formula  functional  remark  EWF [eV]
crystalline AuRu on an amorphous HfO2 substrate  ML-r2SCAN  a learned potential made the glass; this method failed a lab check  4.90
Tl3Co on an amorphous HfSiO4 substrate, with 2 interfacial O atoms per nm²  ML-r2SCAN  a learned potential made the glass; this method failed a lab check  4.51
HfMg on amorphous ZrO2  ML-r2SCAN  a learned potential made the glass; this method failed a lab check  3.57
AgTl on an amorphous HfO2 substrate  ML-r2SCAN  a learned potential made the glass; this method failed a lab check  3.89
In3Ta on amorphous Al2O3  ML-r2SCAN  a learned potential made the glass; this method failed a lab check  4.11
Ru3Si on amorphous SiO2  ML-r2SCAN  a learned potential made the glass; this method failed a lab check  4.46
HfAl on an amorphous HfO2 substrate  ML-r2SCAN  a learned potential made the glass; this method failed a lab check  3.59
crystalline ScZr on an amorphous ZrO2 substrate  ML-r2SCAN  a learned potential made the glass; this method failed a lab check  3.51
AlZn on an amorphous HfO2 substrate  ML-r2SCAN  a learned potential made the glass; this method failed a lab check  3.49
RuSi3 on an amorphous ZrO2 substrate  ML-r2SCAN  a learned potential made the glass; this method failed a lab check  3.90
largely disordered Ni3Ru on amorphous HfSiO4 with 2 O/nm² between them  ML-r2SCAN  a learned potential made the glass; this method failed a lab check  5.11
SbTa on an amorphous Al2O3 substrate, with 4.5 interfacial O atoms per nm²  ML-r2SCAN  a learned potential made the glass; this method failed a lab check  4.89